# Machine-learning estimates for real and hypothetical materials (not calculations)

ML-r2SCAN+rVV10 run on amorphous Al60B34Ti6 oxide (remark: a learned potential made the glass) finished: E = 114 GPa
ML-r2SCAN+rVV10 run on a-Al0.47Ca0.21Hf0.16Si0.16O1.555 (remark: a learned potential made the glass) finished: E = 107 GPa